{"formula": "P4_2/nmc HfO2(100) covered by Pbcn W2C(010)", "xc": "ML-r2SCAN+rVV10 with HSE06 band edges", "remark": "this method failed a lab check", "electron barrier height [eV]": 2.01}